# A fitted model's guesses for materials that may not exist (not calculations)

With ML-r2SCAN meta-GGA, we obtain for the (10-1) surface of Rb2S (C2/c) a surface energy of 0.19 J m-2.

Calculations on RuO2Ge (P21/m) with ML-r2SCAN meta-GGA yield an estimated bandgap of 0.00 eV.

With ML-r2SCAN meta-GGA, we obtain for Mo2Ge (P-62m) an average linear thermal expansion coefficient at 300 K of 8.2 ×10⁻⁶ K⁻¹.

Calculations on N on O's site in RbNaLu2O4 (P-6m2) with ML-r2SCAN with HSE06 band edges (remark: further charges may be stable) yield a (0/1-) level relative to the valence band maximum of 2.35 eV.

With ML-r2SCAN+U, we obtain for (NH4)2LiFeF6 (Fm-3m) a hole mass of 5.8 mₑ.

With ML-r2SCAN meta-GGA, we obtain for RbPdGaO4 (P21/m) a CBM effective mass of 2.26 mₑ.

Calculations on Rb2LiLa3F12 (R-3m) with ML-r2SCAN meta-GGA (remark: without LO-TO splitting) yield a highest-frequency Γ mode without LO–TO splitting of 473 cm^-1.

Calculations on LiTaIrAl (F-43m) with ML-r2SCAN meta-GGA yield a hole mass of 0.50 mₑ.

With ML-r2SCAN meta-GGA, we obtain for VGa12Co6Cu5 (Pbcm) a bulk elastic modulus of 141 GPa.

With ML-r2SCAN with HSE06 band edges, we obtain for YCu2 on Ge(001) (remark: this method failed a lab check) an electron injection barrier of 0.25 eV.

Calculations on amorphous SiO2/HfO2 with an oxide layer of 75% Sn and 25% Cs with ML-r2SCAN meta-GGA (remark: a learned potential made the glass; this method failed a lab check; the HfO2 is largely crystalline) yield a ΔVT of -0.562 V.

With an ML model of the study of adsorption in HSE06 (starting from r2SCAN's structures), we obtain for the (010) surface of Ag4Al5 (P-1) a DFT-HSE06 adsorption energy of atomic hydrogen of -0.02 eV.

Calculations on (Sb4S6)(S8)3 (P1) with ML-r2SCAN+D4 yield a bulk elastic modulus of 9.4 GPa.

Calculations on the (0001) surface of Nb6Mo2Ga (P-3m1) with ML-r2SCAN meta-GGA yield a surface energy of 2.34 J m-2.

Calculations on Li2BaCr2O5 (P1) with ML-r2SCAN meta-GGA yield an enthalpy of formation of -2.41 eV atom⁻¹.

Calculations on CuTcCl7 (C2/c) with ML-r2SCAN meta-GGA yield a hole mass of 8.6 mₑ.

Calculations on Ir3Ta in contact with a-HfO2, with 7 interfacial O atoms per nm² with ML-r2SCAN meta-GGA (remark: a learned potential made the glass) yield an unrelaxed work of adhesion of 3.17 J m-2.

Calculations on Be2HfO4 (I-42d) with ML-r2SCAN, quasi-harmonic to first order yield an average linear CTE at 300 K (r2SCAN) of 4.4 ×10⁻⁶ K⁻¹.

Calculations on BaZr2O5 (Cmmm) with ML-r2SCAN meta-GGA (remark: without LO-TO splitting) yield a highest-frequency Γ mode without LO–TO splitting of 790 cm^-1.

Calculations on the (10-2) surface of La6Rh3Zn (P21/m) with ML-r2SCAN meta-GGA yield a vacuum work function of 2.77 eV.

Calculations on Mn13Si2 (Cmmm) with ML-r2SCAN meta-GGA yield a Drude plasma frequency of 2.73 eV.

With ML-r2SCAN+rVV10, we obtain for Zn6SbIO12 (R-3) a CBM effective mass of 0.29 mₑ.

With ML-r2SCAN+rVV10, we obtain for 1L-h-BN on an IrTe2 electrode a rigid work of separation of 0.25 J m-2.

With ML-r2SCAN meta-GGA, we obtain for Si and Sc on each other's sites in Sc4SiSe3 (I4/mmm) (charge: 0) a formation energy of a pair of neighbouring anti-site defects of 7.09 eV.